ML estimates for known or invented materials (not first-principles results).

Calculations on PtAc2O4 in I-4 with ML-HSE06 yield an atomic volume of 16.3 Å³ per atom. With ML-r2SCAN+rVV10, we obtain for C17H15AgO2Se in P-1 an atomic volume of 9.98 Å³ per atom. With ML-r2SCAN, we obtain for LaAg2GaO4 in I222 an atomic volume of 14.4 Å³ per atom. Calculations on Li3Si4Sn2As9 in Imm2 with ML-r2SCAN+rVV10 yield an atomic volume of 22.9 Å³ per atom. With ML-r2SCAN+rVV10, we obtain for RbAg2ScCl6 in P21 an atomic volume of 25.8 Å³ per atom. Calculations on SrMgNbN3 in Cmcm with ML-r2SCAN yield an atomic volume of 13.8 Å³ per atom. Calculations on WGaGe in Cmcm with ML-BEEF-vdW yield an atomic volume of 15.2 Å³ per atom. With ML-r2SCAN+rVV10, we obtain for K2Ba3Cd3Bi8 in P2/m an atomic volume of 35.7 Å³ per atom. Calculations on Nd5ZnInGa3 in P4/mmm with ML-r2SCAN yield an atomic volume of 26.0 Å³ per atom. Calculations on orthorhombic perovskite TbScO3 with ML-r2SCAN yield an atomic volume of 12.2 Å³ per atom. Calculations on PtRhAg in P-62m with ML-r2SCAN yield an atomic volume of 15.4 Å³ per atom. With ML-r2SCAN, we obtain for Na5IF4 in C2/m an atomic volume of 17.0 Å³ per atom.